Estimates, from a fitted model

# ML-estimated electron effective mass [m₀]; ML-estimated volume per atom [Å^3]
Tl₃ScS₃, 0.62 25.8
InGaPdO₄, 0.413 11.92
Sr0.75Sn0.25Se, 0.220 29.6
Ga3AsS3, 0.226 21.8
BiTeF, 0.227 25.6
Mg₂TaN₃ (Cmc2₁, No. 36), 0.72 11.79
CoF, 1.53 11.43
Cd₁.₄₅In₀.₄Ge₀.₄₅Bi₀.₇O₄ (Fd3̄m, No. 227), 0.434 13.92
In₅AgTe₂Se₁₀, 0.197 28.5
Pb₀.₉₄Ge₀.₀₆S (Fm3̄m, No. 225), 0.094 25.9
Cd₁.₁₅Y₀.₀₃In₁.₆₇Sn₀.₁₅O₄, 0.222 13.27
BBr, 0.80 24.1
La0.1Ho2.9NbO7, 1.96 13.21
HgYb2Se4, 0.67 26.9
Ag₀.₀₃Ru₀.₁Ta₀.₉O₂, 1.91 11.91
LiMnP, 1.43 16.19
CuGa₅S₈, 0.271 20.5
SiZn₂, 0.288 17.36
K₂NiS₂, 6.3 26.0
Ba₀.₆₇Hg₃.₃₃Se₄, 0.116 28.3
CGa (P63mc), 0.347 12.15
CaSiAs₂, 0.433 23.4
K2AlAg3Te4, 0.185 29.9
MgSnAs₂, 0.081 27.1